These calculated values have been blurred a little, so none is exact

| Compound | System | Theory | Remark | Migration barrier (in all three dimensions) [eV] |
|---|---|---|---|---|
| In2O3 | +3 state of Cr on interstitial sites, bixbyite, unpaired electrons: 3 | approximate HSE06 | r2SCAN's barrier changed by -0.30 eV from the smaller supercell to the larger, so it may not be converged in the cell's size | 0.84 |